Estimates for ideal, clean interfaces

compound  functional  remark  work of separation [J m⁻²]
Fm-3m Th(100) on Im-3m Na(100)  ML-predicted r2SCAN+rVV10  -  0.7
P6/mmm YSi2(11-20) on Fm-3m PbF2(111)  ML-predicted r2SCAN+rVV10  this method failed a lab check: work of separation  1